crystal & space group & system & method & remark & result \\
\hline
Al$_{0.125}$Ga$_{0.875}$As–Al$_{0.75}$Ga$_{0.25}$As$_{0.8125}$P$_{0.1875}$ heterointerface on GaAs$_{0.55}$P$_{0.45}$(110) & - & - & ML-HSE06+SOC & this method failed a lab check & conduction band offset (Al$_{0.75}$Ga$_{0.25}$As$_{0.8125}$P$_{0.1875}$ relative to Al$_{0.125}$Ga$_{0.875}$As) -0.2 eV \\
monoclinic Sc$_{3}$Cu$_{2}$RbTe$_{6}$(7 1 0) surface & #12 & from the bulk band edges & ML-hybrid DFT (HSE06) & - & ionization energy 4.5 eV \\
amorphous TeO$_2$/Al$_2$O$_3$-doped HfO$_2$ (8.3 mol% TeO$_2$ and 3.6 mol% Al$_2$O$_3$) & - & - & ML-r²SCAN+rVV10 & a learned potential made the glass & mass density ρ$_{m}$ 8.8 g cm⁻³ \\
RuTaZr2 & P4/mmm & (210) surface & ML-DFT (r2SCAN) & - & work function 3.7 eV \\
tetragonal ZnAuScCa & #99 & - & ML-DFT (r2SCAN) & - & shear modulus G 32 GPa \\
Cu3Li & Pm-3m & (111) surface & ML-RPBE & - & COOH adsorption energy (RPBE) -0.6 eV \\
In–Ge–Te glass (30 at.% In, 24 at.% Ge and 46 at.% Te) & - & - & ML-r²SCAN with HSE06's shift & a learned potential made the glass; this method failed a lab check & predicted Tauc bandgap E$_{g}$ 0.4 eV \\
Mo$_{3}$Si/β-Ga$_{2}$O$_{3}$(010) interface & - & - & ML-r²SCAN with HSE06 band edges & this method failed a lab check & E$_{c}$ − E$_{F}$ at the interface 0.4 eV \\
hexagonal magnesium monosulfide (MgS) & #186 & S self-interstitial, in the growth that favours it most & ML-r²SCAN+rVV10 with HSE06 band edges & further charges may be stable & formation energy for E$_{F}$ in the middle of the band gap 1.4 eV \\
amorphous Si91Cu9 oxynitride with 50% N & - & - & ML-r²SCAN+rVV10 & a learned potential made the glass & E$_{form}$ -1.8 eV atom⁻¹ \\
P6/mmm TaB2(10-11) on Cmc21 Si2N2O(110) & - & - & ML-r²SCAN+rVV10 & this method failed a lab check & W$_{sep}$ 1.7 J/m^2 \\
BaSr2Mg3Ni4Sn4 & Cmcm & - & ML-DFT (r2SCAN) & - & incompressibility 54 GPa \\
Cu3Au(111) on Sr-ended SrHfO3(010) (orthorhombic perovskite structure) & - & - & ML-r²SCAN+rVV10 with HSE06 band edges & - & E$_{c}$ − E$_{F}$ at the interface 2.8 eV \\
BN(100) [F$\bar{4}$3m]/RbLuSe$_{2}$(0001) [R$\bar{3}$m] interface & - & - & ML-r²SCAN+rVV10 with HSE06 band edges & - & valence band offset (BN relative to RbLuSe$_{2}$) -3.9 eV \\
SrCaGeO4 & Pnma & - & ML-DFT (r2SCAN) & - & E$_{form}$ -2.8 eV atom⁻¹ \\
TeI2O6 & C2/c & (001) surface, from the bulk band edges & ML-hybrid DFT (HSE06) & - & ionization energy 7.1 eV \\
monoclinic MnGa$_{4}$Se$_{7}$ & #12 & - & ML-r²SCAN+rVV10 & - & predicted band gap 1.0 eV \\
orthorhombic CrGeBi & #62 & - & ML-hybrid DFT (HSE06) & - & predicted band gap 0.0 eV \\
TmRu$_2$Ge$_2$ & I4/mmm & - & ML-DFT (r2SCAN) & - & shear modulus G 64 GPa \\
MoSe$_{2}$ monolayer/NiSi$_{2}$(111) & - & - & ML-r²SCAN+rVV10 with HSE06 band edges & this method failed a lab check & E$_{c}$ − E$_{F}$ at the interface 0.7 eV \\
Al(111) on rhombohedral trifluoride-type AlF$_{3}$(01$\bar{1}$2) & - & - & ML-r²SCAN+rVV10 & this method failed a lab check & W$_{sep}$ 0.4 J/m^2 \\
Pm-3m LaPd3(111) on P-3m1 HfS2(0001) & - & - & ML-r²SCAN+rVV10 with HSE06 band edges & this method failed a lab check & E$_{c}$ − E$_{F}$ at the interface 0.2 eV \\
Ge–Sb–Te–Se glass (48 at.% Ge, 12 at.% Sb, 15 at.% Te and 25 at.% Se) & - & - & ML-r²SCAN+rVV10 & a learned potential made the glass & mass density ρ$_{m}$ 5.2 g cm⁻³ \\
Zr3C2Bi2 & P-3m1 & - & ML-DFT (r2SCAN) & - & bare plasma frequency ω$_{pl}$ 4.6 eV \\